Calculated results with some random noise added

formula, symmetry, case, theory, remark, result
cubic In₂O₃, -, magnesium-zirconium pair (Mg_In–Zr_In), approximate HSE06, -, "association energy (Mg_In⁰ + Zr_In¹⁺ → (Mg_In–Zr_In)¹⁺, positive if bound) -0.03 eV"
m-HfO₂, -, calcium-indium pair (Ca_Hf–In_Hf), approximate HSE06, the host may rearrange around Ca_Hf–In_Hf(0); the host may rearrange around Ca_Hf(0), "association energy (neutral pair from neutral constituents, positive if bound) 1.03 eV"
α-quartz SiO₂, -, carbon-phosphorus pair (C_O–P_Si), approximate HSE06, C_O–P_Si(-1) is lower with its parts further apart, "association energy (C_O²⁻ + P_Si¹⁺ → (C_O–P_Si)¹⁻, positive if bound) 3.03 eV"
InGaZnO₄, P2/m, "tin-vacancy pair (Sn_In–V_Ga), ordered mixed crystal", approximate HSE06, Sn_In–v_Ga(+2) can rearrange into a lower defect; the host may rearrange around Sn_In–v_Ga(+2); the host may rearrange around v_Ga(0); v_Ga can rearrange into a lower defect, "association energy (Sn_In¹⁺ + V_Ga⁰ + h⁺ → (Sn_In–V_Ga)²⁺, positive if bound) 0.82 eV"